Surrogate-model predictions

* c-BAs, Cl at an As site paired with Li on the B site: estimated HSE06 (remark: shallow levels aren't counted) position of the +1/0 level above the VBM 0.23 eV
* β-Si3N4, nearest-neighbour configuration of P substituting for N and Zn at a site normally held by Si: estimated HSE06 (remark: shallow levels aren't counted) ε(+3/+2) referenced to the valence band edge 0.75 eV
* sapphire (Al2O3), Ni on Al's site next to Te on O's site: surrogate HSE06 (remark: shallow levels aren't counted) ε(-2/-3) referenced to the valence band edge 7.57 eV
* zinc-blende ZnSe, complex of La occupying one Zn site and Ga at a site normally held by Zn at nearest-neighbour separation: estimated HSE06 (remark: shallow levels aren't counted) E(+2/0) − E_VBM 2.07 eV
* 4H-SiC, complex of a Ge_C substitution and Mo on the Si site: ML-predicted HSE06 (remark: shallow levels aren't counted) (+1/0) level measured from the valence band maximum 1.67 eV
* polar orthorhombic HfO2, nearest-neighbour pair of Be substituting for Hf and one Be atom in place of a host Hf atom: ML-HSE06 (remark: shallow levels aren't counted) position of the -2/-4 level above the VBM 2.15 eV
* β-Ga2O3 (C2/m), cobalt interstitial next to an oxygen interstitial: surrogate HSE06 (remark: shallow levels aren't counted) ε(+2/+1) referenced to the valence band edge 2.2 eV
* orthorhombic Si2N2O, B_Si substitution next to Ti on the Si site: estimated HSE06 (remark: shallow levels aren't counted) transition level for -1/-2 relative to the VBM 5.12 eV
* alpha-GaN, Te_N substitutional defect with substitutional Al on the Ga site as its nearest neighbour: surrogate HSE06 (remark: shallow levels aren't counted) ε(+2/+1) above the valence band maximum 0.18 eV
* cubic ZnS, first-neighbour pair formed by the N_i defect and one Fe atom in an interstitial position: ML-estimated HSE06 (remark: shallow levels aren't counted) transition level above valence band (+1/0) 1.69 eV
* α-quartz SiO2, Mg_Si-Na_i pair: estimated HSE06 (remark: shallow levels aren't counted) transition level above valence band (+1/0) 1.46 eV
* c-BN, Na on B's site next to S on N's site: ML-HSE06 (remark: shallow levels aren't counted) 0/-1 thermodynamic level (from VBM) 1.66 eV